Estimates for ideal, clean interfaces

ML-estimated r2SCAN+rVV10 predicts that a TaTe₄ (100) [P4/mcc]/Nb₂Se (001) [C2/m] stack has an interface separation energy of 0.66 J m-2.
ML-estimated r2SCAN+rVV10 gives an Al (100) [Fm3̄m]/AgCuS (010) [Cmcm] stack (remark: this method failed a lab check: work of separation) an interface separation energy of 1.66 J m-2.